| Formula | Space group | Method | Result |
|---|---|---|---|
| C6H6F2CuN4 | No. 4 | ML-r²SCAN+rVV10 | VB1–VB2 splitting in the spin channel of the VBM 0.002 eV |
| Ra3MoO6 | No. 225 | ML-DFT-r2SCAN | atomic volume 18.4 Å^3/atom |